Surrogate-model predictions

Compound, Theory, Remark, Separation work [J/m^2]
R3̄m Bi₂Se₃(0001) covered by R3̄m KErS₂(101̄1), estimated r2SCAN+rVV10, -, 0.2
P4̄m2 InGaSb₂(100) [zincblende (110)] covered by Fm3̄m TaN(100), estimated r2SCAN+rVV10, this method failed a lab check: work of separation, 1.1
F4̄3m ZnSe(110) covered by Fd3̄m Fe₃O₄(110), estimated r2SCAN+rVV10, this method failed a lab check: work of separation, 0.9
Pm3̄m VRh₃(110) covered by Pnma SrRuO₃(010), estimated r2SCAN+rVV10, -, 4
P2₁/c LaVO₄(001) covered by Pm3̄m FeNi₃(100), estimated r2SCAN+rVV10, this method failed a lab check: work of separation, 1.5
P2₁/m ZrSe₃(001) covered by I4̄2d CuBSe₂(101), estimated r2SCAN+rVV10, -, 0.4
Cmm2 V₂MoO₈(010) covered by Pnma MoO₃(100), estimated r2SCAN+rVV10, -, 0.5
P3̄m1 CaMg₂Bi₂(0001) covered by P6/mmm LaGa₂(0001), estimated r2SCAN+rVV10, this method failed a lab check: work of separation, 1.4